crystal & space group & functional & remark & result \\
\hline
(010) Mn$_{3}$C$_{2}$ surface & Cmcm, #63 & ML-r2SCAN & - & work function 4.1 eV \\
melt-quenched amorphous 59.2TiO$_{2}$–22.5Al$_{2}$O$_{3}$–18.3Y$_{2}$O$_{3}$ (mol%) & - & ML-r2SCAN+rVV10 & a learned potential made the glass & density 4.1 g/cm³ \\
Rb$_{2}$Pd$_{2}$Ba & I4/mmm, #139 & ML-PBEsol & - & formation energy -0.1 eV/atom \\
melt-quenched amorphous S$_{20}$Si$_{7}$Te$_{73}$ & - & ML-r2SCAN & a learned potential made the glass & static dielectric constant 28 \\